Estimates, from a fitted model

compound | ML-estimated coefficient of thermal conductivity [W m⁻¹ K⁻¹]
Fe₀.₂Cr₀.₈SbO₄ is 11
MgAgBi is 13
Li₀.₁₂CoO₁.₉Te₀.₁ is 6.0
Nd₃Al₅O₁₂ is 8
Li₀.₉₄Ag₀.₀₆InSe₂ is 3.1
CeMnSb is 2.4
Pb₀.₃₂₆₇Sn₀.₀₀₃₃Cd₀.₅₄₁Mn₀.₁₂₉F₂ is 1.1
YbNb₂Bi₂ is 3.0